Learned estimates of DFT results for known or invented materials (not calculations).

ML-r2SCAN gives Pb₃Hg₃Ho₂ (P2/m, No. 10) a shear elastic modulus of 17 GPa. ML-r2SCAN gives Ni₂AgMg₄ (R3̄m, No. 166) a shear elastic modulus of 34 GPa. ML-r2SCAN predicts that Bi₉InAs₆ (C2, No. 5) has a shear elastic modulus of 14 GPa. ML-r2SCAN gives SrPd4As2 (P42/mnm) a shear elastic modulus of 39 GPa. ML-r2SCAN+rVV10 predicts that Al₃GeTe₂I (I4₁22, No. 98) has a shear elastic modulus of 19 GPa. ML-r2SCAN gives Be₁₃Zr (Fm3̄c, No. 226) a shear elastic modulus of 146 GPa. ML-r2SCAN gives In6CuNi (Cmcm) a shear elastic modulus of 23 GPa. ML-r2SCAN gives Ta₃HgSe₆ (P3̄m1, No. 164) a shear elastic modulus of 19 GPa.